Values estimated by a neural network for known or invented materials.

compound  functional  remark  unrelaxed work of adhesion [J m⁻²]
largely disordered Ca3Mo/amorphous zirconia, with 7 interfacial O atoms per nm²  ML-DFT (r2SCAN)  a learned potential made the glass  3.48
RuZr/amorphous hafnium oxide  ML-DFT (r2SCAN)  a learned potential made the glass  3.27
InTa/amorphous hafnium oxide  ML-DFT (r2SCAN)  a learned potential made the glass  0.67
Sb3Y/amorphous hafnium oxide  ML-DFT (r2SCAN)  a learned potential made the glass  1.45
crystalline TaAlS2/amorphous zirconia, with 2 interfacial O atoms per nm²  ML-DFT (r2SCAN)  a learned potential made the glass  3.09
crystalline MoTaN2/amorphous alumina  ML-DFT (r2SCAN)  a learned potential made the glass  1.25
Zr3Mn/amorphous zirconia  ML-DFT (r2SCAN)  a learned potential made the glass  4.00
SrLa on amorphous HfSiO4  ML-DFT (r2SCAN)  a learned potential made the glass  2.70
Nb3Sc on amorphous Al2O3 with 7 O/nm² between them  ML-DFT (r2SCAN)  a learned potential made the glass  2.68
AuSi3/amorphous alumina  ML-DFT (r2SCAN)  a learned potential made the glass  1.68
Pt3Re/amorphous hafnium oxide  ML-DFT (r2SCAN)  a learned potential made the glass  1.66
CdMg/amorphous zirconia  ML-DFT (r2SCAN)  a learned potential made the glass  1.73
Sr3Pd on amorphous ZrO2  ML-DFT (r2SCAN)  a learned potential made the glass  2.66
CdHf on amorphous ZrO2  ML-DFT (r2SCAN)  a learned potential made the glass  2.24
NiMo/amorphous hafnium oxide  ML-DFT (r2SCAN)  a learned potential made the glass  2.37
largely disordered Rh3Zr/amorphous hafnium oxide  ML-DFT (r2SCAN)  a learned potential made the glass  3.21
crystalline W3OsC4/amorphous hafnium oxide, with 2 interfacial O atoms per nm²  ML-DFT (r2SCAN)  a learned potential made the glass  2.80
Cd3Sr/amorphous silica  ML-DFT (r2SCAN)  a learned potential made the glass  1.39
Pb3Mo/amorphous hafnium oxide  ML-DFT (r2SCAN)  a learned potential made the glass  0.31
Fe3Os/amorphous alumina, with 7 interfacial O atoms per nm²  ML-DFT (r2SCAN)  a learned potential made the glass  1.77
Y3Ni/amorphous zirconia  ML-DFT (r2SCAN)  a learned potential made the glass  4.44
Co3Nb on amorphous ZrO2  ML-DFT (r2SCAN)  a learned potential made the glass  2.71
Rh3Cr/amorphous hafnium oxide  ML-DFT (r2SCAN)  a learned potential made the glass  1.96
crystalline Cr3V/amorphous alumina, with 7 interfacial O atoms per nm²  ML-DFT (r2SCAN)  a learned potential made the glass  1.76
Pt3Sb/amorphous hafnium oxide  ML-DFT (r2SCAN)  a learned potential made the glass  0.63
NiSc/amorphous hafnium oxide  ML-DFT (r2SCAN)  a learned potential made the glass  3.50
Pb3Lu/amorphous hafnium oxide  ML-DFT (r2SCAN)  a learned potential made the glass  1.49
Hf3Sb/amorphous hafnium oxide  ML-DFT (r2SCAN)  a learned potential made the glass  2.59
crystalline Zr3Hf/amorphous zirconia  ML-DFT (r2SCAN)  a learned potential made the glass  4.42
largely disordered ReY on amorphous SiO2  ML-DFT (r2SCAN)  a learned potential made the glass  3.59
Ru3Ca on amorphous HfSiO4  ML-DFT (r2SCAN)  a learned potential made the glass  1.86
NbTi on amorphous ZrO2 with 7 O/nm² between them  ML-DFT (r2SCAN)  a learned potential made the glass  3.38